Predictions of a model fitted to DFT (not simulated directly).

[ML-r²SCAN] a-SiO2/a-HfO2 (oxide layer: 75% Rb + 25% Dy) (remark: a learned potential made the glass; this method failed a lab check; the HfO2 is largely crystalline): ΔVT = -1.72 V
[ML-r²SCAN] MnV16Fe7Pt16 (C2/m): intraband plasma frequency = 2.6 eV
[an ML model of the study of adsorption in HSE06 (starting from r²SCAN+rVV10's structures)] intermetallic Co10Ni5Bi2Rh3 (001) (No. 139): ΔE_O* (HSE06) = 2.3 eV
[ML-r²SCAN] Y2V6AgSe8O4 (Fd-3m), neutral O vacancy, O-rich: energy of formation = 5.2 eV